Estimates for ideal, clean interfaces

ML-estimated r2SCAN+rVV10 predicts that monoclinic HfTe3 (001) covered by orthorhombic Zr2Se (100) has a work of separation of 1.1 J/m².

ML-estimated r2SCAN+rVV10 gives tetragonal InGaAs2 (100) [zincblende (110)] covered by rhombohedral KSmS2 (10-14) a work of separation of 0.6 J/m².